Surrogate-model predictions

With ML-estimated r²SCAN+rVV10, we obtain for orthorhombic W2C (010) grown on orthorhombic ScSi (001) a work of separation of 3.4 J/m².